Compound; Method; Remark; Work of adhesion Wad for rigid separation [J m⁻²]
Cu3Al on amorphous Al2O3; ML-DFT-r2SCAN; a learned potential made the glass; 1.2
a-Al2O3–Ni3Ti interface, with 2 O/nm² at the interface; ML-DFT-r2SCAN; a learned potential made the glass; 2.7
a-Al2O3–La3Si interface; ML-DFT-r2SCAN; a learned potential made the glass; 3.0
a-Al2O3–largely disordered MoTl interface, with 2 O/nm² at the interface; ML-DFT-r2SCAN; a learned potential made the glass; 1.4